A fitted model's guesses for known or invented materials (not calculations):

ML-r2SCAN predicts that a HfGa electrode on ZrO₂ (remark: a learned potential made the glass) has a W_sep (unrelaxed) of 2.80 J/m^2.

ML-r2SCAN+rVV10 predicts that Mg2GeP2Se [I-4m2] has a ΔEf of -0.68 eV/atom.